| crystal | symmetry | case | theory | remark | result |
|---|---|---|---|---|---|
| monoclinic RbNaAgPd<sub>6</sub> | C2 | - | ML-HSE06 | - | predicted band gap 0.00 eV |
| Ni2Sc2O7 | Fd-3m | Mn on Sc's site | ML-r²SCAN with HSE06 band edges | further charges may be stable | transition level above valence band (+1/0) 0.93 eV |